Estimated by a model fitted to DFT

diamond cubic Si in Fd-3m, N on Si's site next to interstitial Cu; ML-predicted DFT-HSE06; binding energy of the complex (positive if bound) for neutral pair from neutral constituents: 1.62 eV
wurtzite GaN in #186, Fe in an interstitial position neighboring a Na atom occupying a Ga lattice site (Feᵢ–Na_Ga); surrogate DFT-HSE06; binding energy of the complex (positive if bound) for Fermi energy at mid-gap: 1.95 eV
4H-SiC in #186, Fe in an interstitial position neighboring a vacancy on the C sublattice (Feᵢ–V_C); estimated DFT-HSE06; binding energy of the complex (positive if bound) for (V_C–Feᵢ)⁻ from V_C⁻ + Feᵢ⁰: 3.13 eV
α-quartz SiO₂ in #154, K in an interstitial position neighboring a Cd atom occupying a Si lattice site (Kᵢ–Cd_Si); estimated DFT-HSE06; binding energy of the complex (positive if bound) for Fermi energy at the conduction band edge: 0.18 eV